Task: estimate the ML-r²SCAN+rVV10 result for non-crystalline Pb–Bi–Hf–Te–O (21.3 at.% Pb, 12.8 at.% Bi, 4.3 at.% Hf, 4.3 at.% Te and 57.4 at.% O) (remark: a learned potential made the glass).
Answer: energy of formation ΔE_f -1.56 eV per atom

Q: What does ML-r²SCAN with HSE06 band edges give for a LaC2 contact on diamond(111) (remark: this method failed a lab check)?
A: The electron Schottky barrier is 4.08 eV.

Q: What does ML-DFT (r2SCAN) give for Pt7SnS2As2 (#139)?
A: The free-carrier plasma frequency is 3.88 eV.

Q: What does an ML model of the study of adsorption in HSE06+D4 (starting from r²SCAN's structures) give for the (10-11) surface of Mo2NbO6 (P-31m)?
A: The adsorption energy of oxygen from HSE06 with the D4 dispersion correction is -0.34 eV.

Q: What does ML-DFT (r2SCAN) give for Ti2TaGaC2 (#194)?
A: The formation enthalpy is -0.88 eV per atom.

Q: What does ML-DFT (r2SCAN) give for the (0001) surface of VO2 (P-3m1)?
A: The electron work function is 6.50 eV.

Task: estimate the ML-DFT (r2SCAN) result for HfNb4C4N (I4/mmm).
Answer: ρ(300 K) 35.2 uOhm cm

Q: What does ML-DFT (r2SCAN) give for Zr4PdZn (#97)?
A: The free-carrier plasma frequency is 2.91 eV.